Crystal	Symmetry	Theory	B0 [GPa]
Zn2GaTi	Fm-3m	ML-PBEsol	121